Formula & Space group & Theory & Result \\
\hline
K$_{4}$Li$_{2}$AsH$_{16}$NO$_{16}$ & P2$_{1}$/c & ML-r2SCAN+rVV10 shifted to the HSE06 gap & refractive index at 589 nm (along c) 1.52 \\
Mg$_{2}$Al$_{3}$Zn$_{8}$Pt$_{7}$ & R3m & ML-r2SCAN+rVV10 & interband ε2 (0.75 eV) 62 \\